Estimated by a model fitted to DFT

Within ML-predicted r2SCAN, Li_Si–V_Si pair carrying total charge -1 in SiC (4H) is found to have a long-range migration barrier of 3.97 eV.
Within surrogate r2SCAN, the Te_O-V_O pair, q = 0 in GeO2 (rutile) is found to have a migration barrier of 4.56 eV.
N on W moving with a neighbouring V_W in W (bcc) was studied in surrogate r2SCAN, where its migration energy equals 1.81 eV.
Within ML-predicted r2SCAN, the -5 state of the Li_La–V_La complex in La2O3 (hexagonal) is found to have a kinetic barrier to long-range diffusion of 1.14 eV.
Within ML-r2SCAN, S interstitial, q = -2 in ZrO2 in P42/nmc (tetragonal) is found to have a migration barrier of 1.24 eV.
Migration of interstitial Fe in YOF in R-3m (rhombohedral, charge +3) was studied in estimated r2SCAN, where its migration barrier equals 2.12 eV.
Mobile interstitial Mn in charge state +1 in Si3N4 in P63/m (β-phase) was studied in ML-estimated HSE06, where its migration barrier equals 0.16 eV.
The Hf_Ge-V_Ge pair with charge +2 in Ge (diamond-cubic) was studied in surrogate r2SCAN, where its kinetic barrier to long-range diffusion equals 1.62 eV.